Formula, Theory, Remark, Schottky barrier height for electrons [eV]
monolayer Sb2Te3 on Sn(101), ML-r2SCAN+rVV10 with HSE06 band edges, this method failed a lab check, -0.15